ML estimates.

With ML-r2SCAN, we obtain for Si(NbO4)F [Pnma] a static relative permittivity of 12.8.
Calculations on MgNd2CuO5 [P4/mbm] with ML-r2SCAN and HSE06 yield a static relative permittivity of 20.7.
With ML-r2SCAN and r2SCAN+rVV10, we obtain for Ca2CuUS5 [Cmc21] a static relative permittivity of 18.7.
Calculations on Mo3Se4S2 [P3m1] with ML-r2SCAN and r2SCAN+rVV10 yield a static relative permittivity of 12.3.
With ML-r2SCAN+U and HSE06, we obtain for TiNbSbO6 [P21/c] a static relative permittivity of 46.7.
With ML-r2SCAN, we obtain for Li3SrCaPN4 [P21] a static relative permittivity of 13.8.
Calculations on CaVHO2 [P4/mmm] with ML-r2SCAN and HSE06 yield a static relative permittivity of 22.9.
With ML-r2SCAN and HSE06, we obtain for NaSr3Gd(NO4)3F [P-3] a static relative permittivity of 8.5.
Calculations on Na3V5O14 [P31m] with ML-r2SCANh yield a static relative permittivity of 23.2.
Calculations on VNbS5 [Cc] with ML-r2SCANh yield a static relative permittivity of 12.2.
Calculations on Mg2CuO2I2 [I4/mmm] with ML-r2SCAN and HSE06 yield a static relative permittivity of 10.4.
With ML-r2SCAN, we obtain for LiAl4Se5(SeH)3 [Pm] a static relative permittivity of 7.6.
With ML-PBE0, we obtain for Ba3Pd2O7 [Pm] a static relative permittivity of 19.0.
With ML-r2SCAN+U, we obtain for BaMn2(PO4)2 [R-3] a static relative permittivity of 11.0.
Calculations on BeHfN2 [I-42d] with ML-r2SCANh yield a static relative permittivity of 13.2.
Calculations on KCuH3 [Pnma] with ML-r2SCAN yield a static relative permittivity of 7.5.
Calculations on Rb2KGaBi2 [Ibam] with ML-r2SCAN and r2SCAN+rVV10 yield a static relative permittivity of 13.2.
Calculations on MgHf4N6 [C2/m] with ML-HSE06 yield a static relative permittivity of 42.0.
With ML-HSE06, we obtain for AgCdGeNbO6 [R3] a static relative permittivity of 27.0.
Calculations on Y2Mo4O15 [P21/c] with ML-r2SCAN and HSE06 yield a static relative permittivity of 8.6.
With ML-r2SCANh, we obtain for LuMoO4 [P-1] a static relative permittivity of 16.5.
With ML-r2SCAN+U and HSE06, we obtain for EuCrF6 [Fm-3m] a static relative permittivity of 5.69.
Calculations on ZnInCrS4 [Imma] with ML-r2SCAN and PBEsol+U yield a static relative permittivity of 13.2.
Calculations on SrZnCdB2O6 [P21/c] with ML-r2SCAN yield a static relative permittivity of 9.5.
Calculations on LiScTiO4 [P4122] with ML-r2SCAN yield a static relative permittivity of 22.7.
Calculations on Sr3MgZrN4 [Pnna] with ML-r2SCAN yield a static relative permittivity of 16.2.
With ML-r2SCAN and HSE06, we obtain for YMgAuO3 [Pc] a static relative permittivity of 11.1.
With ML-r2SCAN, we obtain for Pb2(BO3)Br [P321] a static relative permittivity of 13.4.
With ML-r2SCAN, we obtain for MgF2 [P42/mnm] a static relative permittivity of 5.07.
Calculations on C4H10N4O2 [P-1] with ML-r2SCAN and r2SCAN+rVV10 yield a static relative permittivity of 4.05.
With ML-r2SCAN+U and HSE06, we obtain for VK2ScO6 [R3] a static relative permittivity of 15.1.
With ML-r2SCAN+U and PBEsol+U, we obtain for stibivanite-2O (VSb2O5) a static relative permittivity of 10.4.